Estimates from a network trained on simulations for known or invented materials (not calculations):

| Compound | Space group | Case | Method | Remark | Result |
|---|---|---|---|---|---|
| La3NFe2 | Immm | - | ML-r2SCAN meta-GGA | - | universal anisotropy index 0.97 |
| SrCa3La2Sn6Au6 | P-3m1 | - | ML-r2SCAN meta-GGA | - | resistivity times mean free path along worst axis 68 ×10⁻¹⁶ Ω m² |
| CaPd2Sn | P63/mmc | - | ML-r2SCAN meta-GGA | - | interband ε2 (5 eV) 5.64 |
| HfTiCoMg | No. 99 | - | ML-r2SCAN meta-GGA | - | interband ε2 (0.75 eV) 36.4 |
| LiBaScS3 | No. 63 | calculated at 300 K | ML-r2SCAN meta-GGA | - | isochoric heat capacity 1.71 MJ/(m³ K) |
| Hf2ZrGa4 | No. 139 | - | ML-r2SCAN meta-GGA | - | formation energy with spin-orbit coupling -0.56 eV/atom |
| MnGeTaO6 | No. 102 | - | ML-r2SCAN+U shifted to the HSE06 gap | - | refractive index at 589 nm (along c) 2.29 |
| CsK7Rh4Cl8F16 | No. 38 | - | ML-r2SCAN meta-GGA | - | hole mass (along c) 11.6 m_e |
| Ba2In2Mg8O13 | No. 8 | - | ML-r2SCAN shifted to the HSE06 gap | - | refractive index at long wavelengths 1.82 |
| BaMg4I2Si | No. 123 | - | ML-r2SCAN meta-GGA | - | resistivity times mean free path 49.1 ×10⁻¹⁶ Ω m² |
| Cs2K5Rb3Ta10O30 | R3m | - | ML-r2SCAN+SOC | - | conduction spin splitting 0.3 meV |
| LaScO3 (lanthanum scandate) | No. 62 | nitrogen substitutional on oxygen (N_{O}), at the defect's most favorable μ limit | ML-r2SCAN with HSE06 band edges | further charges may be stable | formation energy with Fermi level at valence band top (charge 0) 2.03 eV |